Estimated by a model fitted to DFT

{"compound": "P41212 TeO2(100) on P63mc AlN(10-10)", "method": "ML-predicted r2SCAN+rVV10", "separation work [J/m²]": 1.94}
{"compound": "Pm-3m ScPt3(111) on R-3m Ba3P2O8(0001)", "method": "ML-predicted r2SCAN+rVV10", "remark": "this method failed a lab check: work of separation", "separation work [J/m²]": 0.92}
{"compound": "Cu3Au(111) on Sr-ended SrZrO3(101) (orthorhombic perovskite structure)", "method": "ML-predicted r2SCAN+rVV10", "remark": "this method failed a lab check: a work of adhesion's change between two substrates", "ideal work of separation (W_sep) [J/m²]": 1.26}
{"compound": "SrHfO3(001) covered by RhSi(110)", "method": "ML-predicted r2SCAN+rVV10", "remark": "this method failed a lab check: work of separation", "separation work [J/m²]": 1.58}
{"compound": "Ba3In2O6(001) covered by Sr2NI(0001)", "method": "ML-predicted r2SCAN+rVV10", "separation work [J/m²]": 0.16}
{"compound": "Pm-3m SrMg(100) on Cmcm Zr3AlN(001)", "method": "ML-predicted r2SCAN+rVV10", "separation work [J/m²]": 2}
{"compound": "PbF2(111) covered by LaPd3(110)", "method": "ML-predicted r2SCAN+rVV10", "remark": "this method failed a lab check: work of separation", "separation work [J/m²]": 1.45}
{"compound": "Ag3Sn(100) covered by Nb(110)", "method": "ML-predicted r2SCAN+rVV10", "separation work [J/m²]": 3.16}
{"compound": "Li2PdO2(011) covered by SrSn(010)", "method": "ML-predicted r2SCAN+rVV10", "remark": "this method failed a lab check: work of separation", "separation work [J/m²]": 1.13}
{"compound": "GaSb(111)A covered by TaS2(0001)", "method": "ML-predicted r2SCAN+rVV10", "remark": "this method failed a lab check: work of separation", "separation work [J/m²]": 0.61}
{"compound": "Ca(001) on top of V-terminated SrVO3(001) (cubic perovskite structure)", "method": "ML-predicted r2SCAN+rVV10", "remark": "this method has passed no lab check, and failed one on pairs that react", "ideal work of separation (W_sep) [J/m²]": 2.35}
{"compound": "PrMg(110) covered by Ti3AlN(100)", "method": "ML-predicted r2SCAN+rVV10", "separation work [J/m²]": 2.04}